Within ML-DFT (r2SCAN), RuPd8 (I4/mmm) is found to have an electronic density of states at the Fermi level N(E<sub>F</sub>) of 0.88 per eV per atom. Se2RhIn6 (P-3m1) was studied in ML-DFT (r2SCAN), where its electronic density of states at the Fermi level N(E<sub>F</sub>) equals 0.345 per eV per atom. CaPuSn<sub>4</sub>Ge<sub>4</sub> (P4<sub>2</sub>/mnm, tetragonal) was studied in ML-DFT (r2SCAN), where its electronic density of states at the Fermi level N(E<sub>F</sub>) equals 0.430 per eV per atom. Within ML-DFT (r2SCAN), Hf<sub>4</sub>Zr<sub>2</sub>Cr<sub>12</sub>Mo<sub>9</sub> (P2<sub>1</sub>/c, monoclinic) is found to have an electronic density of states at the Fermi level N(E<sub>F</sub>) of 0.597 per eV per atom. Within ML-DFT (r2SCAN), Mg<sub>8</sub>RhAg<sub>2</sub> (C2/m, monoclinic) is found to have an electronic density of states at the Fermi level N(E<sub>F</sub>) of 0.341 per eV per atom. CoNi2Pt (P4mm) was studied in ML-DFT (r2SCAN), where its electronic density of states at the Fermi level N(E<sub>F</sub>) equals 0.95 per eV per atom. Y2Ag4Ga3In (P-4m2) was studied in ML-DFT (r2SCAN), where its electronic density of states at the Fermi level N(E<sub>F</sub>) equals 0.471 per eV per atom. MgZr2Ta (Pmmm) was studied in ML-DFT (r2SCAN), where its electronic density of states at the Fermi level N(E<sub>F</sub>) equals 1.07 per eV per atom. FeSeSb (P4/nmm, tetragonal) was studied in ML-DFT (r2SCAN), where its electronic density of states at the Fermi level N(E<sub>F</sub>) equals 0.354 per eV per atom. Within ML-DFT (r2SCAN), CaTaIn (Pnma, orthorhombic) is found to have an electronic density of states at the Fermi level N(E<sub>F</sub>) of 0.563 per eV per atom. Mg<sub>8</sub>In<sub>2</sub>Ca (C2/m, monoclinic) was studied in ML-DFT (r2SCAN), where its electronic density of states at the Fermi level N(E<sub>F</sub>) equals 0.394 per eV per atom. Within ML-DFT (r2SCAN), Ta<sub>3</sub>Rh<sub>5</sub> (Cmcm, orthorhombic) is found to have an electronic density of states at the Fermi level N(E<sub>F</sub>) of 0.529 per eV per atom. BaRhGe<sub>2</sub> (Pmmn, orthorhombic) was studied in ML-DFT (r2SCAN), where its electronic density of states at the Fermi level N(E<sub>F</sub>) equals 0.420 per eV per atom. In2Ga12Pt25 (P-6m2) was studied in ML-DFT (r2SCAN), where its electronic density of states at the Fermi level N(E<sub>F</sub>) equals 0.287 per eV per atom. ScZrRuPd (P4mm) was studied in ML-DFT (r2SCAN), where its electronic density of states at the Fermi level N(E<sub>F</sub>) equals 0.580 per eV per atom. Within ML-r2SCAN+rVV10, Ba<sub>3</sub>Sn<sub>4</sub>Bi<sub>4</sub> (Immm, orthorhombic) is found to have an electronic density of states at the Fermi level N(E<sub>F</sub>) of 0.406 per eV per atom. Within ML-DFT (r2SCAN), ScNiBe (Pnma) is found to have an electronic density of states at the Fermi level N(E<sub>F</sub>) of 0.581 per eV per atom. Within ML-DFT (r2SCAN), KNaCr4S8 (F-43m) is found to have an electronic density of states at the Fermi level N(E<sub>F</sub>) of 0.508 per eV per atom. Sr<sub>2</sub>Ru<sub>4</sub>InSn<sub>3</sub> (P-4m2, tetragonal) was studied in ML-DFT (r2SCAN), where its electronic density of states at the Fermi level N(E<sub>F</sub>) equals 0.609 per eV per atom. Mg<sub>2</sub>Mn<sub>10</sub>Zn<sub>3</sub>S<sub>20</sub> (Cm, monoclinic) was studied in ML-DFT (r2SCAN), where its electronic density of states at the Fermi level N(E<sub>F</sub>) equals 0.213 per eV per atom. Within ML-DFT (r2SCAN), LaMgPt2Al (I-4m2) is found to have an electronic density of states at the Fermi level N(E<sub>F</sub>) of 0.526 per eV per atom. FeSb<sub>10</sub>Ir<sub>8</sub>Rh (P-3m1, trigonal) was studied in ML-DFT (r2SCAN), where its electronic density of states at the Fermi level N(E<sub>F</sub>) equals 0.424 per eV per atom. Within ML-DFT (r2SCAN), Mg6MnGa2Fe2Rh9 (I-4m2) is found to have an electronic density of states at the Fermi level N(E<sub>F</sub>) of 0.245 per eV per atom. Within ML-DFT (r2SCAN), Ni<sub>24</sub>Sn<sub>3</sub>Bi<sub>3</sub>Rh<sub>2</sub> (Pmmm, orthorhombic) is found to have an electronic density of states at the Fermi level N(E<sub>F</sub>) of 0.85 per eV per atom. Mg<sub>5</sub>Ba<sub>2</sub>Ga<sub>4</sub> (Pbam, orthorhombic) was studied in ML-DFT (r2SCAN), where its electronic density of states at the Fermi level N(E<sub>F</sub>) equals 0.438 per eV per atom. Within ML-DFT (r2SCAN), Ti3GeN (Cmcm) is found to have an electronic density of states at the Fermi level N(E<sub>F</sub>) of 0.482 per eV per atom. SrY<sub>3</sub>Ru (P-1, triclinic) was studied in ML-DFT (r2SCAN), where its electronic density of states at the Fermi level N(E<sub>F</sub>) equals 0.78 per eV per atom. Within ML-DFT (r2SCAN), Hf<sub>2</sub>ZnAl<sub>5</sub> (Pbam, orthorhombic) is found to have an electronic density of states at the Fermi level N(E<sub>F</sub>) of 0.317 per eV per atom. Cu3AlGa (Cmcm) was studied in ML-DFT (r2SCAN), where its electronic density of states at the Fermi level N(E<sub>F</sub>) equals 0.241 per eV per atom. Sr<sub>2</sub>Pd<sub>3</sub>Si<sub>5</sub> (Ibam, orthorhombic) was studied in ML-DFT (r2SCAN), where its electronic density of states at the Fermi level N(E<sub>F</sub>) equals 0.333 per eV per atom. TiNiPt (P-31m, trigonal) was studied in ML-DFT (r2SCAN), where its electronic density of states at the Fermi level N(E<sub>F</sub>) equals 0.573 per eV per atom. Within ML-DFT (r2SCAN), Y<sub>2</sub>TiZr<sub>3</sub>Al<sub>4</sub> (P-4m2, tetragonal) is found to have an electronic density of states at the Fermi level N(E<sub>F</sub>) of 0.710 per eV per atom.